Estimated by a model fitted to DFT

Within ML-estimated HSE06, the Li_i defect adjacent to a single P interstitial in 3C-GaP is found to have a charge-conserving binding energy for Li_i(+1) + P_i(+1) → Li_i–P_i(+2) of -0.11 eV.

Within ML-HSE06, the O_C-Na_i complex in 4H-SiC is found to have a reaction energy gain for O_C(0) + Na_i(+1) → O_C–Na_i(+1) of 1.01 eV.

The Sn_Zn-Ni_i pair in wurtzite ZnO was studied in surrogate HSE06, where its neutral binding energy equals 0.54 eV.

Ga_Si bound to a nearest-neighbour Si vacancy carrying total charge -2 in silicon was studied in ML-estimated HSE06, where its activation energy for migration equals 1.34 eV.